Estimated by a model fitted to DFT

| compound | functional | work of separation W_sep [J/m2] |
|---|---|---|
| tetragonal TaRu(111)/hexagonal NbN(10-10) stack | surrogate r2SCAN+rVV10 | 3.85 |